compound; space group; functional; optical absorption coefficient for vertical transitions at a wavelength of 589 nm [per μm]
Se₁₇H₁₆OS; P1̄; ML-r2SCAN+rVV10 shifted to the HSE06 gap; 0.0
SiSn₂PbI₁₄; P4/ncc; ML-r2SCAN+rVV10 shifted to the HSE06 gap; 2.0
GdRb₃Br₆; C2; ML-r2SCAN+rVV10 shifted to the HSE06 gap; 0.0
MnSrB₂O₅; P2₁/c; ML-r2SCAN+U shifted to the HSE06 gap; 0.0